Learned estimates of DFT results for known or invented materials:

According to ML-r2SCAN, Tl2MoO6 (space group Aea2) has an estimated band-gap energy of 0.82 eV.
According to ML-r²SCAN+rVV10, RuCd8In15Ge8As32 (space group No. 82) has an estimated band-gap energy of 0.00 eV.